# Output of a DFT surrogate for real and hypothetical materials (not first-principles results)

| formula | theory | remark | static dielectric constant |
|---|---|---|---|
| (ZrO₂)₀.₅₈(SrO)₀.₄₂ glass | ML-DFT (r2SCAN) | a learned potential made the glass | 17.8 |
| amorphous Ge28Sb14As4Se54 | ML-DFT (r2SCAN) | a learned potential made the glass | 17.7 |
| amorphous Zn33Ag30Ga20In17 oxide | ML-DFT (r2SCAN) | a learned potential made the glass | 14.4 |
| amorphous Si83Cr9Ba8 oxynitride with 66% N | ML-DFT (r2SCAN) | a learned potential made the glass | 8.9 |
| Si₀.₉B₀.₀₅Mg₀.₀₅O₀.₉₀₃N₀.₆₈₁ glass | ML-DFT (r2SCAN) | a learned potential made the glass | 5.99 |
| Ge₁₄Se₄₈S₃₈ glass (at.%) | ML-DFT (r2SCAN) | a learned potential made the glass | 6.43 |
| (HfO₂)₀.₆₀₉(SiO₂)₀.₃₀₄(La₂O₃)₀.₀₄₉(Nb₂O₅)₀.₀₃₈ glass | ML-DFT (r2SCAN) | a learned potential made the glass | 14.2 |
| (SnO₂)₀.₇₂₃(HfO₂)₀.₂₁₃(In₂O₃)₀.₀₆₄ glass | ML-DFT (r2SCAN) | a learned potential made the glass | 15.5 |